# A fitted model's guesses (not calculations)

ML-r2SCAN gives Ca2WTeO8 (space group P2) a high-frequency dielectric constant ε∞ (r2SCAN) of 3.67.